Estimated by a model fitted to DFT

| compound | symmetry | case | theory | result |
|---|---|---|---|---|
| monoclinic HfO2 | P21/c | complex of the Si_Hf substitutional defect and Si at a site normally held by O at nearest-neighbour separation | ML-HSE06 | binding energy in the neutral charge state 2.59 eV |
| 4H-silicon carbide | - | carbon-site vanadium paired with carbon-site phosphorus | estimated HSE06 | pair binding energy for P_C[+] + vanadium_C[−] → (P_C–vanadium_C)[0] (energy released on pairing) 0.46 eV |
| MgO | Fm-3m | interstitial K next to interstitial vanadium (V, which isn't a vacancy) | ML-predicted HSE06 | binding energy (positive if they attract) (K_i(+1) + vanadium_i(0) → K_i–vanadium_i(+1)) 0.28 eV |
| monoclinic ZrO2 | - | first-neighbour pair formed by one Fe atom in place of a host Zr atom and the Sc-on-Zr substitution | ML-predicted HSE06 | complex binding energy for total charge +2 0.24 eV |
| β-Si3N4 | - | nearest-neighbor pair of Sc replacing a Si atom and Be in place of one Si atom | ML-estimated HSE06 | binding energy (positive if they attract) (Be_Si(-2) + Sc_Si(-1) → Be_Si–Sc_Si(-3)) -1.14 eV |
| bixbyite In2O3 | - | complex of zirconium replacing an indium atom and a Cu_i interstitial | ML-estimated HSE06 | binding energy (positive if they attract) (between neutral defects) -0.23 eV |
| hexagonal La2O3 | P-3m1 | complex of Sr at a site normally held by La and Sn on the La sublattice at nearest-neighbour separation | ML-estimated HSE06 | fixed-charge binding energy for Sn_La(-3) + Sr_La(-1) → Sn_La–Sr_La(-4) -0.23 eV |
| wurtzite GaN | - | interstitial potassium beside rhenium substituting for gallium | surrogate HSE06 | neutral-state association energy 1.02 eV |